Estimated by a model fitted to DFT

Crystal; Theory; Remark; Result
hexagonal VB2(10-12)/monoclinic MgGeO3(110) interface; surrogate r²SCAN+rVV10; this method failed a lab check: work of separation; work of separation per unit area 1.49 J m⁻²
P63/mmc MnSb(10-10) on P-4m2 Si3Ge(210) [diamond structure (310)]; surrogate r²SCAN+rVV10; this method failed a lab check: work of separation; work of separation per unit area 1.82 J m⁻²
B2 HoRh(111)/bcc K(111) interface; surrogate r²SCAN+rVV10; -; work of separation per unit area 1.07 J m⁻²
orthorhombic V2B3(010)/fcc Au(110) interface; surrogate r²SCAN+rVV10; -; work of separation per unit area 3.83 J m⁻²
Fm-3m Ir(100) on Pnma PdGe(111); surrogate r²SCAN+rVV10; -; work of separation per unit area 4.11 J m⁻²
monoclinic ZrTe3(001)/trigonal BeF2(10-11) interface; surrogate r²SCAN+rVV10; this method failed a lab check: work of separation; work of separation per unit area 0.25 J m⁻²
tetragonal MnF2(100)/orthorhombic Ag2BaSnS4(001) interface; surrogate r²SCAN+rVV10; -; work of separation per unit area 0.47 J m⁻²
α-Ga(001)/fcc Ag(111) interface; surrogate r²SCAN+rVV10; -; work of separation per unit area 1.6 J m⁻²
rhombohedral Ti5Al2C3(0001)/cubic HfW2(110) interface; surrogate r²SCAN+rVV10; -; work of separation per unit area 4.37 J m⁻²
cubic MgAg(100)/α-MoGe2(001) interface; surrogate r²SCAN+rVV10; -; work of separation per unit area 2.24 J m⁻²
AgMg(110)/M′-fergusonite-structured YTaO4(−111) interface; surrogate r²SCAN+rVV10; this method failed a lab check: a work of adhesion's change between two substrates; interface separation energy 0.8 J m⁻²
orthorhombic V6Si5(011)/orthorhombic Nb2B3(010) interface; surrogate r²SCAN+rVV10; -; work of separation per unit area 4.16 J m⁻²
hexagonal La(0001)/cubic RbBr(110) interface; surrogate r²SCAN+rVV10; this method failed a lab check: work of separation; work of separation per unit area 0.46 J m⁻²
monoclinic Nb2Se(100)/trigonal NiTe2(0001) interface; surrogate r²SCAN+rVV10; -; work of separation per unit area 1.21 J m⁻²
hexagonal Cd(0001)/hexagonal NbN(10-12) interface; surrogate r²SCAN+rVV10; -; work of separation per unit area 2.43 J m⁻²
P-3m1 Sc2C(0001) on Pm-3m YPt3(111); surrogate r²SCAN+rVV10; -; work of separation per unit area 3.72 J m⁻²